Surrogate-model predictions for materials that may not exist

Compound	Method	Remark	n-SBH [eV]
ZrVSi on O-terminated diamond(001)	ML-r2SCAN with HSE06 band edges	this method failed a lab check	3.4